Machine-learning estimates, not calculations

- AgCd2GaS4(100) (Pmn2_1) with an YB4(100) (P4/mbm) overlayer: ML-estimated r2SCAN+rVV10 (remark: this method failed a lab check: work of separation) work of separation 2 J/m²
- Cu(111) (Fm-3m) with a FePt(001) (P4/mmm) overlayer: ML-estimated r2SCAN+rVV10 work of separation 3.8 J/m²
- F-43m YNiSb(110) on F-43m ZnSe(110): ML-estimated r2SCAN+rVV10 work of separation 1.1 J/m²
- InP(110) (F-43m) with a TiS2(0001) (P-3m1) overlayer: ML-estimated r2SCAN+rVV10 work of separation 0.4 J/m²
- Sr3Sn2O7(100) (Cmcm) with a SrNbO3(010) (Pnma) overlayer: ML-estimated r2SCAN+rVV10 (remark: this method failed a lab check: work of separation) work of separation 3 J/m²
- Pm-3m YPt3(100) on Fd-3m YIr2(100): ML-estimated r2SCAN+rVV10 work of separation 4.4 J/m²
- ThTe(100) (Pm-3m) with a MoB2(01-12) (R-3m) overlayer: ML-estimated r2SCAN+rVV10 work of separation 3.9 J/m²
- HfSi2(021) (Cmcm) with a TiB2(10-12) (P6/mmm) overlayer: ML-estimated r2SCAN+rVV10 work of separation 3 J/m²
- WSi2(001) (I4/mmm) with a TiSi(001) (Pnma) overlayer: ML-estimated r2SCAN+rVV10 work of separation 3.1 J/m²
- Cmcm YGe3(001) on Fd-3m Ti2C(111): ML-estimated r2SCAN+rVV10 work of separation 3.5 J/m²
- AlSb(110) (F-43m) with a Sc2Se3(001) (Fddd) overlayer: ML-estimated r2SCAN+rVV10 work of separation 0.5 J/m²
- NbSi2(0001) (P6_222) with a Cu2SnTe3(101) (Imm2) overlayer: ML-estimated r2SCAN+rVV10 work of separation 1.8 J/m²
- Sc2S3(001) (Fddd) with a Ti8C5(01-12) (R-3m) overlayer: ML-estimated r2SCAN+rVV10 (remark: this method failed a lab check: work of separation) work of separation 1.4 J/m²
- HfPdSn(100) (F-43m) with a VN(100) (Fm-3m) overlayer: ML-estimated r2SCAN+rVV10 (remark: this method failed a lab check: work of separation) work of separation 1.5 J/m²
- KHoS2(0001) (R-3m) with an Ag(110) (Fm-3m) overlayer: ML-estimated r2SCAN+rVV10 (remark: this method failed a lab check: work of separation) work of separation 0.3 J/m²
- AlGaAs2(112) (P-4m2) [zincblende (110)] with a SrTiO3(100) (Pm-3m) overlayer: ML-estimated r2SCAN+rVV10 work of separation 0.9 J/m²
- ZnPdF6(0001) (R-3) with a NbGe2(0001) (P6_222) overlayer: ML-estimated r2SCAN+rVV10 (remark: this method failed a lab check: work of separation) work of separation 3.3 J/m²
- MnBi(10-10) (P6_3/mmc) with a Mo(110) (Im-3m) overlayer: ML-estimated r2SCAN+rVV10 work of separation 2.6 J/m²
- TaN(10-10) (P-62m) with a Pt3Te4(0001) (R-3m) overlayer: ML-estimated r2SCAN+rVV10 work of separation 1.7 J/m²
- I-4 Ti3Ge(110) on I4/mcm Ta2B(211): ML-estimated r2SCAN+rVV10 work of separation 4.1 J/m²
- Y2SiO5(11-1) (C2/c) with a Rh(111) (Fm-3m) overlayer: ML-estimated r2SCAN+rVV10 (remark: this method failed a lab check: work of separation) work of separation 1.3 J/m²
- MnPS3(001) (C2/m) with a K2S(111) (Fm-3m) overlayer: ML-estimated r2SCAN+rVV10 work of separation 0.2 J/m²
- ZnTe(110) (F-43m) with a TaNi3(010) (Pmmn) overlayer: ML-estimated r2SCAN+rVV10 (remark: this method failed a lab check: work of separation) work of separation 2.2 J/m²
- Pt(100) (Fm-3m) with a Ta2Se(001) (P4/nmm) overlayer: ML-estimated r2SCAN+rVV10 work of separation 1.7 J/m²
- Sb2S3(100) (Pnma) with an YScO3(100) (Pnma) overlayer: ML-estimated r2SCAN+rVV10 work of separation 0.6 J/m²
- Cu3PSe4(110) (Pmn2_1) with a GaN(10-10) (P6_3mc) overlayer: ML-estimated r2SCAN+rVV10 work of separation 0.9 J/m²
- P63/mmc Ru(10-11) on R-3 Pd20Te7(11-20): ML-estimated r2SCAN+rVV10 work of separation 3.5 J/m²
- film of Pb(111) on Li2CO3(001) (zabuyelite structure): ML-estimated r2SCAN+rVV10 (remark: this method failed a lab check: a work of adhesion's change between two substrates) work of separation 0.3 J/m²
- I4/mmm K2MgH4(001) on I41/amd ScPO4(110): ML-estimated r2SCAN+rVV10 work of separation 0.4 J/m²
- BaHI(001) (P4/nmm) with a Sr3SiO5(101) (P4/ncc) overlayer: ML-estimated r2SCAN+rVV10 work of separation 0.6 J/m²
- PtS2(0001) (P-3m1) with a HfO2(111) (Fm-3m) overlayer: ML-estimated r2SCAN+rVV10 work of separation 0.6 J/m²
- Li2O(111) (Fm-3m) with a LaRu2(111) (Fd-3m) overlayer: ML-estimated r2SCAN+rVV10 (remark: this method failed a lab check: work of separation) work of separation 1 J/m²